the Ni (111)/single-layer GaTe junction was studied in ML-r²SCAN+rVV10, where its work of separation without relaxation equals 1.14 J/m².

the PdTe2/single-layer PtSe2 junction was studied in ML-r²SCAN+rVV10, where its work of separation without relaxation equals 0.31 J/m².

monolayer PbI2 on Ag(111) was studied in ML-r²SCAN+rVV10, where its work of separation without relaxation equals 0.40 J/m².

the NbC (100)/single-layer BiOBr junction was studied in ML-r²SCAN+rVV10, where its work of separation without relaxation equals 0.45 J/m².

Within ML-r²SCAN+rVV10, the TiN (110)/single-layer InSe junction is found to have a work of separation without relaxation of 2.42 J/m².

the V (110)/single-layer MoSSe (Se side down) junction was studied in ML-r²SCAN+rVV10, where its work of separation without relaxation equals 1.84 J/m².

the Zr (0001)/single-layer HfS2 junction was studied in ML-r²SCAN+rVV10, where its work of separation without relaxation equals 2.89 J/m².

Within ML-r²SCAN+rVV10, the Ru (10-10)/single-layer GaS junction is found to have a work of separation without relaxation of 1.39 J/m².

the Sc (10-10)/single-layer PtTe2 junction was studied in ML-r²SCAN+rVV10, where its work of separation without relaxation equals 3.46 J/m².

Within ML-r²SCAN+rVV10, the Fe (110)/single-layer GeS junction is found to have a work of separation without relaxation of 3.27 J/m².

the NbN (100)/single-layer WSi2N4 junction was studied in ML-r²SCAN+rVV10, where its work of separation without relaxation equals 0.57 J/m².

Within ML-r²SCAN+rVV10, the Mo (110)/single-layer Sb2Te3 junction is found to have a work of separation without relaxation of 2.92 J/m².

Within ML-r²SCAN+rVV10, the Cr (100)/single-layer WSi2N4 junction is found to have a work of separation without relaxation of 1.25 J/m².

monolayer PtTe2 on Re(0001) was studied in ML-r²SCAN+rVV10, where its work of separation without relaxation equals 1.73 J/m².

the TaS2/single-layer TiS3 junction was studied in ML-r²SCAN+rVV10, where its work of separation without relaxation equals 0.30 J/m².

Within ML-r²SCAN+rVV10, the Cr (110)/single-layer PbI2 junction is found to have a work of separation without relaxation of 2.32 J/m².

Within ML-r²SCAN+rVV10, the Pt (111)/single-layer ZrNCl junction is found to have a work of separation without relaxation of 0.40 J/m².

Within ML-r²SCAN+rVV10, the Os (10-10)/single-layer WSSe (S side down) junction is found to have a work of separation without relaxation of 1.57 J/m².

Within ML-r²SCAN+rVV10, monolayer MoSe2 on Sc(0001) is found to have a work of separation without relaxation of 2.19 J/m².

the As (01-12)/single-layer SnSe junction was studied in ML-r²SCAN+rVV10, where its work of separation without relaxation equals 0.44 J/m².

the Ag (110)/single-layer WSe2 junction was studied in ML-r²SCAN+rVV10, where its work of separation without relaxation equals 0.69 J/m².

monolayer GeSe on TiC(100) was studied in ML-r²SCAN+rVV10, where its work of separation without relaxation equals 0.90 J/m².

monolayer phosphorene on Ni(111) was studied in ML-r²SCAN+rVV10, where its work of separation without relaxation equals 3.15 J/m².

Within ML-r²SCAN+rVV10, monolayer PbI2 on HfSiS is found to have a work of separation without relaxation of 0.23 J/m².